Machine-learning estimates, not calculations

## orthorhombic LaLuO$_3$(100) covered by cubic LaPd$_3$(110)
estimated r2SCAN+rVV10 results
remark: this method failed a lab check: work of separation
work of separation per unit area: 1.98 J/m²

## orthorhombic LaRh(010) covered by hexagonal Re(0001)
estimated r2SCAN+rVV10 results
work of separation per unit area: 2.74 J/m²

## cubic Na$_2$Se(110) covered by hexagonal Cd(0001)
estimated r2SCAN+rVV10 results
remark: this method failed a lab check: work of separation
work of separation per unit area: 0.49 J/m²

## cubic Nb$_3$Ge(100) covered by fcc Cu(111)
estimated r2SCAN+rVV10 results
work of separation per unit area: 3.3 J/m²

## Ima2 Ba2In2O5(100) on I-4 ZnIn2Te4(100)
estimated r2SCAN+rVV10 results
work of separation per unit area: 1.32 J/m²

## monoclinic ZrO$_2$(110) covered by monoclinic As$_2$Te$_3$(001)
estimated r2SCAN+rVV10 results
work of separation per unit area: 0.62 J/m²

## film of K(110) on NaCl(110) (rock salt type)
estimated r2SCAN+rVV10 results
remark: this method failed a lab check: a work of adhesion's change between two substrates
interface separation energy: 0.36 J/m²

## hexagonal Ti$_2$AlC(0001) covered by hexagonal LiPd(0001)
estimated r2SCAN+rVV10 results
work of separation per unit area: 4.38 J/m²